Rough figures, taken from calculations and perturbed at random

Task: estimate the approximate HSE06 result for Ru on interstitial sites in the +1 charge state in HfO2 (Pca21) (polar orthorhombic, unpaired electrons: 1).
Answer: migration barrier (along [0 0 1]) 2.19 eV

Q: What does approximate HSE06 give for C on Si's site next to interstitial C in 4H-SiC?
A: The binding energy of the pair in charge state 0 is 3.54 eV.